Output of a DFT surrogate for possibly hypothetical materials (not simulated directly)

With ML-r2SCAN+rVV10, we obtain for K2NaCaCl5 in P-4m2, No. 115 a hole effective mass mp* of 4 m_e. With ML-r2SCAN+rVV10, we obtain for the (601) surface plane of AgGe3S8F48 in C2/m, No. 12 a surface energy of 0.1 J m-2. Calculations on the a-Zn0.6Hf0.4O1.4/gallium nitride insulator-semiconductor interface with ML-r2SCAN with hybrid band edges (remark: a learned potential made the glass; this method failed a lab check) yield a barrier height for electrons going from GaN to Zn0.6Hf0.4O1.4 of 0.7 eV. Calculations on C25H27Ta3Se4 in P1, No. 1 with ML-r2SCAN+rVV10 yield an average electron effective mass of 7 m_e. Calculations on the (001) surface plane of Pr2Mn3ZnGe4 in P-4m2, No. 115 with ML-r2SCAN yield a surface energy of 1.3 J m-2. With ML-r2SCAN+rVV10, we obtain for amorphous zinc indium tungsten oxide (In/(Zn+In+W) = 0.27, W/(Zn+In+W) = 0.15) (remark: a learned potential made the glass) a density of 6.4 g cm⁻³. Calculations on NaPbGaF6 in P312 with ML-r2SCAN yield a bulk modulus K of 60 GPa. Calculations on Zr3NbC in Cmcm with ML-r2SCAN yield a bulk modulus K of 133 GPa. Calculations on the (110) surface plane of LaPd2Mo in Fm-3m, No. 225 with ML-r2SCAN yield an E_ads of CO (r2SCAN) of -2.1 eV. With ML-HSE06, we obtain for RaCu2O3 in Cmmm, No. 65 an optical dielectric constant of 4.7. Calculations on Ca6Ga20In3 in R-3m, No. 166 with ML-r2SCAN yield a formation enthalpy of -0.3 eV atom⁻¹. With ML-r2SCAN and r2SCAN+rVV10, we obtain for Fr2ZnI4 in Pnma, No. 62 a static dielectric constant κ of 7. Calculations on a-Se-As-Zr (26 at.% As and 17 at.% Zr, balance Se) with ML-r2SCAN+rVV10 (remark: a learned potential made the glass) yield a formation energy of -0.5 eV atom⁻¹. With ML-HSE06, we obtain for C26Hg20N2 in C2 an estimated band gap of 0.0 eV. With ML-HSE06, we obtain for Ru2S3BrO3F9 in P3, No. 143 an estimated band gap of 2.8 eV. Calculations on BeSiN2 in P-4m2, No. 115 with ML-r2SCAN yield a modulus of elasticity in shear of 191 GPa.